Output of a DFT surrogate for real and hypothetical materials (not simulated directly).

Calculations on a H interstitial in Hf3GeO8 (space group P-1) with ML-hybrid DFT (HSE06) (remark: further charges may be stable) yield a transition level above valence band (+1/0) of 4.28 eV. Calculations on BiSc4Yb3Ba2O14 (space group P42/mnm) with ML-DFT (r2SCAN) (remark: without LO-TO splitting) yield a highest zone-center phonon of 693 cm⁻¹. With ML-hybrid DFT (HSE06), we obtain for Li2KSbS4 (space group P2/m) a predicted band gap of 1.31 eV. With ML-DFT (r2SCAN), we obtain for Ba3AlN3 (space group C2/m) a static dielectric constant of 30.7. Calculations on a-Tm0.8Tb0.2O1.5 on GaN with ML-r²SCAN with hybrid band edges (remark: a learned potential made the glass; this method failed a lab check; 4f levels left out) yield an electron barrier of 1.34 eV. With ML-r²SCAN+rVV10, we obtain for a (011)-oriented Ga12Cd3Se20 surface (space group P-1) a surface energy of 0.45 J/m². With ML-DFT (r2SCAN), we obtain for the (20-21) surface of Ta2TcRh3 (space group P63/mmc) a work function of 4.51 eV. Calculations on the Ta2Si(101) (CuAl2 type)/Cu(111) interface with ML-r²SCAN+rVV10 (remark: this method failed a lab check) yield a work of separation of 3.72 J/m². With ML-DFT (r2SCAN), we obtain for a (100)-oriented Ga2Ca6N surface (space group Fm-3m) a surface energy of 0.67 J/m². Calculations on TiO2-SiO2-Al2O3 glass (molar ratio 62:29.3:8.7) with ML-DFT (r2SCAN) (remark: a learned potential made the glass) yield a formation energy of -2.95 eV/atom. With ML-DFT (r2SCAN), we obtain for Zr3C2Cl2 (space group P-3m1) a predicted band gap of 0.00 eV. With ML-r²SCAN+rVV10 with HSE06 band edges, we obtain for the rhombohedral LaAlO3(10-14)/cubic CaS(100) interface a valence offset (film less substrate) of -1.97 eV. With ML-HSEsol, we obtain for Zn30OTe24Se5 (space group P1) a predicted band gap of 1.64 eV. Calculations on Fe2C18Te4F12 (space group P21/c) with ML-r²SCAN+rVV10 yield a formation energy of -0.54 eV per atom. Calculations on a (110)-oriented Zr17BSb9 surface (space group Fmm2) with ML-DFT (r2SCAN) yield a work function of 3.85 eV. With ML-r²SCAN+rVV10, we obtain for CoRe7P24 (space group R3m) a hole mass of 1.03 m_e.